Output of a DFT surrogate for materials that may not exist (not first-principles results)

crystal  symmetry  case  method  migration barrier [eV]
Cu3SSe3Ta  #2  migration of the Cu vacancy, ion charge: 1, path: the easiest  ML-HSE06 on a learned potential's paths  0.86
Ca2AlO3Cl  P4/nmm  O migration by the vacancy mechanism, charge: -2, path: the easiest  ML-HSE06 on a learned potential's paths  0.65
MgP4  #14  migration of the Mg interstitial, ion charge: 2, path: the easiest  ML-r2SCAN on a learned potential's paths  0.61
O8Pb2Ti3  #12  migration of the Pb interstitial, ion charge: 2, path: the easiest  ML-HSE06 on a learned potential's paths  0.38
Gd2O5Ru  #62  migration of the Ru interstitial, ion charge: 2, path: the easiest  ML-HSE06 on a learned potential's paths  0.90
In2OSr6  #225  migration of the O interstitial, path: the easiest  ML-r2SCAN on a learned potential's paths  1.06
CaAg2S2  P-3m1  Ag migration by the vacancy mechanism, charge: 2, path: the easiest  ML-HSE06 on a learned potential's paths  0.27
NbO4Sb  #52  migration of the Sb vacancy, ion charge: 3, path: the easiest  ML-r2SCAN on a learned potential's paths  1.66
Li5Fe2O12  P-421c  Li migration by the vacancy mechanism, charge: 3, path: the easiest  ML-HSE06 on a learned potential's paths  0.59
CuOS2SrTi  #11  migration of the Cu vacancy, ion charge: 1, path: the easiest  ML-HSE06 on a learned potential's paths  0.56
Ni3O4Zn  #2  migration of the Ni interstitial, ion charge: 2, path: the easiest  ML-HSE06 on a learned potential's paths  0.83
MgCo2In  Pmma  Co migration by the vacancy mechanism, path: the easiest  ML-r2SCAN on a learned potential's paths  1.16
Tb3Ni2Ge4  C2/m  Ge migration by the vacancy mechanism, path: the easiest  ML-r2SCAN on a learned potential's paths  1.11
Ag2Cd3O14P4  #2  migration of the Ag interstitial, ion charge: 2, path: the easiest  ML-r2SCAN on a learned potential's paths  0.37
CoO6Sr2V  #12  migration of the O vacancy, ion charge: -2, path: the easiest  ML-r2SCAN+U on a learned potential's paths  0.66
AlLiS4Zn2  #31  migration of the Li interstitial, ion charge: 1, path: the easiest  ML-HSE06 on a learned potential's paths  0.49
Al12Cu  #204  migration of the Al interstitial, path: the easiest  ML-r2SCAN on a learned potential's paths  0.35
CaP2Sr  #189  migration of the Sr interstitial, ion charge: 3, path: the easiest  ML-r2SCAN+rVV10 on a learned potential's paths  0.64
MgO6Ta2  #62  migration of the Mg interstitial, ion charge: 2, path: the easiest  ML-r2SCAN on a learned potential's paths  2.87
CaTi2O5  Cmcm  Ca migration by the interstitial mechanism, charge: 2, path: the easiest  ML-r2SCAN on a learned potential's paths  0.81
Bi2Te2S  R-3m  Bi migration by the interstitial mechanism, charge: 3, path: the easiest  ML-HSE06 on a learned potential's paths  1.14
Li3S4Sb  #25  migration of the Li interstitial, path: the easiest  ML-r2SCAN on a learned potential's paths  0.36
B6C5InTh3  #11  migration of the Th vacancy, path: the easiest  ML-r2SCAN on a learned potential's paths  2.82
CaWO4  I41/a  Ca migration by the interstitial mechanism, charge: 2, path: the easiest  ML-HSE06 on a learned potential's paths  0.46
HgTi2O5  P-1  Ti migration by the vacancy mechanism, charge: 2, path: the easiest  ML-r2SCAN on a learned potential's paths  1.87
Ge6Y5  #65  migration of the Ge vacancy, path: the easiest  ML-r2SCAN on a learned potential's paths  0.59
O5Sb2  #12  migration of the O vacancy, ion charge: -2, path: the easiest  ML-HSE06 on a learned potential's paths  1.00
Ag2Er5Os3  #123  migration of the Ag interstitial, path: the easiest  ML-r2SCAN on a learned potential's paths  0.31
B6MgNi20Sn2  #225  migration of the B interstitial, path: the easiest  ML-r2SCAN on a learned potential's paths  1.40
Al3SiSr2  #69  migration of the Al interstitial, path: the easiest  ML-r2SCAN on a learned potential's paths  0.67
CaRu2Al2  I4/mmm  Ca migration by the vacancy mechanism, path: the easiest  ML-r2SCAN on a learned potential's paths  1.30
Ba3CdS4  #215  migration of the Ba vacancy, ion charge: 2, path: the easiest  ML-HSE06 on a learned potential's paths  0.75